Machine-learning estimates, not calculations

tetragonal YSi₂(001) with a hexagonal NbB₂(0001) overlayer was studied in surrogate r2SCAN+rVV10, where its ideal work of separation (W_sep) equals 4.35 J m-2.

Within surrogate r2SCAN+rVV10, tetragonal BaS₃(101) with a rhombohedral PtCoO₂(011̄2) overlayer (remark: this method failed a lab check: work of separation) is found to have an ideal work of separation (W_sep) of 0.89 J m-2.

Within surrogate r2SCAN+rVV10, Cu₃Au(111)/LaOBr(001) (remark: this method failed a lab check: a work of adhesion's change between two substrates) is found to have a separation work of 0.42 J m-2.

P6/mmm ScB2(10-11) on Fm-3m PtIn2(110) was studied in surrogate r2SCAN+rVV10, where its ideal work of separation (W_sep) equals 2.23 J m-2.

Within surrogate r2SCAN+rVV10, orthorhombic Zr₂Se(010) with a cubic V₃Ge(100) overlayer is found to have an ideal work of separation (W_sep) of 3.03 J m-2.

Within surrogate r2SCAN+rVV10, trigonal MgI₂(0001) with a TiO₂(100) (P4₂/mnm) overlayer is found to have an ideal work of separation (W_sep) of 0.21 J m-2.

Within surrogate r2SCAN+rVV10, Pa-3 CuS2(100) on F-43m GaAs(100) (remark: this method failed a lab check: work of separation) is found to have an ideal work of separation (W_sep) of 1.16 J m-2.

Within surrogate r2SCAN+rVV10, Ca(111) on LaB6(111) (calcium hexaboride structure) (remark: this method has passed no lab check, and failed one on pairs that react) is found to have a separation work of 1.63 J m-2.

Pm-3m YMg(100) on Fm-3m BaO(100) was studied in surrogate r2SCAN+rVV10 (remark: this method failed a lab check: work of separation), where its ideal work of separation (W_sep) equals 1.75 J m-2.

Within surrogate r2SCAN+rVV10, rhombohedral CaPdF₆(112̄0) with a hexagonal Ti₂AlN(0001) overlayer (remark: this method failed a lab check: work of separation) is found to have an ideal work of separation (W_sep) of 6.78 J m-2.

Within surrogate r2SCAN+rVV10, Pm-3n Nb3Pt(111) on Im-3m Ta(111) is found to have an ideal work of separation (W_sep) of 4.57 J m-2.

I4/mmm SrO2(001) on Cmcm AgCuS(010) was studied in surrogate r2SCAN+rVV10, where its ideal work of separation (W_sep) equals 0.27 J m-2.

Within surrogate r2SCAN+rVV10, Fm-3m Rh(100) on C2/m CoGe(100) is found to have an ideal work of separation (W_sep) of 3.95 J m-2.

hexagonal CdSe(101̄0) with a monoclinic MgWO₄(111̄) overlayer was studied in surrogate r2SCAN+rVV10, where its ideal work of separation (W_sep) equals 0.42 J m-2.

Within surrogate r2SCAN+rVV10, orthorhombic NiGe(101) with a hexagonal Sc₅Ge₃(0001) overlayer is found to have an ideal work of separation (W_sep) of 2.92 J m-2.

Within surrogate r2SCAN+rVV10, cubic Mg₂Sn(110) with a cubic K₂SnCl₆(110) overlayer is found to have an ideal work of separation (W_sep) of 1.12 J m-2.

orthorhombic Cu₂CdSiS₄(110) with an orthorhombic Mg₂SiO₄(100) overlayer was studied in surrogate r2SCAN+rVV10, where its ideal work of separation (W_sep) equals 0.64 J m-2.

cubic Pt(110) with an orthorhombic ZrSi(010) overlayer was studied in surrogate r2SCAN+rVV10, where its ideal work of separation (W_sep) equals 4.53 J m-2.

Within surrogate r2SCAN+rVV10, P6/mmm TaB2(0001) on Im-3m Mo(110) is found to have an ideal work of separation (W_sep) of 5.73 J m-2.

trigonal Ta₂N(112̄1̄) with a cubic Rh(111) overlayer was studied in surrogate r2SCAN+rVV10, where its ideal work of separation (W_sep) equals 5.21 J m-2.

Within surrogate r2SCAN+rVV10, P4/mmm MnPt(001) on R-3m TlErS2(0001) (remark: this method failed a lab check: work of separation) is found to have an ideal work of separation (W_sep) of 0.94 J m-2.

monoclinic ZrSe₃(001) with a hexagonal Pt₂Ge(101̄0) overlayer was studied in surrogate r2SCAN+rVV10 (remark: this method failed a lab check: work of separation), where its ideal work of separation (W_sep) equals 0.94 J m-2.

Fm-3m PbSe(100) on Fm-3m LiI(100) was studied in surrogate r2SCAN+rVV10, where its ideal work of separation (W_sep) equals 0.49 J m-2.

Within surrogate r2SCAN+rVV10, cubic Ir(100) with a cubic PrMg₂(100) overlayer is found to have an ideal work of separation (W_sep) of 4.4 J m-2.

cubic ErMg(100) with a hexagonal Mn₅Ge₃(101̄0) overlayer was studied in surrogate r2SCAN+rVV10, where its ideal work of separation (W_sep) equals 2.7 J m-2.

Within surrogate r2SCAN+rVV10, Ba(110)/Ta₂O₅(100) (remark: this method failed a lab check: a work of adhesion's change between two substrates) is found to have a separation work of 1.27 J m-2.

orthorhombic BaTiO₃(010) with a cubic YNiSb(110) overlayer was studied in surrogate r2SCAN+rVV10, where its ideal work of separation (W_sep) equals 1.6 J m-2.

Within surrogate r2SCAN+rVV10, rhombohedral ZnTiO₃(0001) with a hexagonal NbB₂(101̄1) overlayer (remark: this method failed a lab check: work of separation) is found to have an ideal work of separation (W_sep) of 1.15 J m-2.

Within surrogate r2SCAN+rVV10, Im-3m W(100) on Pm-3m ScPt(110) is found to have an ideal work of separation (W_sep) of 3.99 J m-2.

Within surrogate r2SCAN+rVV10, rhombohedral NaHF₂(112̄0) with a hexagonal YSi₂(101̄1) overlayer (remark: this method failed a lab check: work of separation) is found to have an ideal work of separation (W_sep) of 0.67 J m-2.

Within surrogate r2SCAN+rVV10, Fm-3m ScN(100) on Fm-3m RbBr(100) is found to have an ideal work of separation (W_sep) of 0.28 J m-2.

C2/c Cu6Sn5(100) on Fm-3m Ag(110) was studied in surrogate r2SCAN+rVV10, where its ideal work of separation (W_sep) equals 1.83 J m-2.